Estimates, from a fitted model

For each compound: ML-estimated band gap [eV]; ML-estimated formation energy [eV/atom]; ML-estimated polycrystalline Young's modulus [GPa]; ML-estimated bulk modulus [GPa]
BeAg2SnTe4 is 0.91, -0.21, 45.9, 40.8
Na2CdGeO4 (Pnma) is 3.67, -1.88, 65, 66
Na₂Ge₀.₅Si₁.₅S₅ is 3.34, -1.04, 31.4, 24.2
AgBaErSe₃ is 2.12, -1.73, 67, 49.3
RbScZnS3 is 2.74, -1.69, 59, 38.5
CoAlO₂ is 2.97, -2.40, 273, 199
Ag₂Mg₂Ge₆O₁₅ (#64) is 3.69, -1.94, 122, 118
LiBeSr₁.₉₆Ca₀.₀₄B₃O₈ is 6.57, -2.98, 106, 76